Calculated results with some random noise added

When Al on Hf's site next to Nb on Hf's site in monoclinic HfO2 (P21/c) is calculated with approximate HSE, the binding energy for neutral defects (positive if bound) is 3.19 eV.
We ran approximate HSE on P on Si's site next to a vacancy of C in 4H-SiC (P63mc) and found that its binding energy for P_{Si}[+1] + v_{C}[+1] → (P_{Si}-v_{C})[+2] (positive if bound) is -0.09 eV.
We ran approximate HSE on the Be_{In}-Zn_{In} associate in cubic indium phosphide (F-43m, no. 216) and found that its binding energy for Be_{In}[-1] + Zn_{In}[-1] → (Be_{In}-Zn_{In})[-2] (positive if bound) is -0.34 eV.
When the F_{O}-Ti_{Mg} associate in periclase (magnesium oxide) is calculated with approximate HSE, the binding energy for F_{O}[+1] + Ti_{Mg}[+2] → (F_{O}-Ti_{Mg})[+3] (positive if bound) is -1.51 eV.